ML estimates (not simulated directly):

ML-r2SCAN+rVV10 run on palladium diselenide in P63mc, no. 186 finished: B/G = 2.27
ML-r²SCAN run on La4MnSi8Ag6Pd in P-4m2, no. 115 finished: universal anisotropy index A^U = 0.203
ML-HSE06 run on double perovskite Dy2NiMnO6 finished: index of refraction (n) = 2.30
ML-r²SCAN run on Mn2ZnS3 in P-62m finished: spontaneous magnetization = 0.001 T
ML-r2SCAN with spin–orbit coupling run on GeSiS in P-1, no. 2 finished: r2SCAN gap with SOC = 0.50 eV
ML-r²SCAN run on TaPtAs (110) in F-43m, no. 216, from the bulk band edges finished: electron affinity χ = 3.77 eV
ML-r²SCAN run on ordered MnTe0.5S1.5 in C2/c, no. 15 finished: interband part of Im ε(ω) at a photon energy of 0.5 eV = 27.4
ML-r2SCAN+rVV10 run on Sr7Pb2V2N6 in P3 finished: charge-current spin polarization P_j = -6 %
ML-r2SCAN with HSE06 band edges run on CaSc2TiO6 in R3, no. 146, N_O defect, at the allowed chemical potentials that minimize its formation energy (remark: further charges may be stable) finished: energy of formation for net charge -1 with the electron chemical potential at the VBM = 4.32 eV
ML-r²SCAN run on MgGa2 in Fm-3m, no. 225 finished: vibrational free energy at 600 K = -168 meV atom⁻¹
ML-r²SCAN run on Sr2CeO4 in Pbam finished: single-crystal elastic constant C66 = 49.6 GPa
ML-r2SCAN shifted to the HSE06 gap with spin–orbit coupling run on CeF2Se in R3m, no. 160 finished: limiting efficiency of a 0.5-micrometre-thick solar cell based on the direct absorption spectrum = 25.3 %